Task: estimate the ML-r²SCAN+rVV10 with HSE06 band edges result for Li(110) on HfSiO4(101) (zircon structure).
Answer: electron barrier 2.08 eV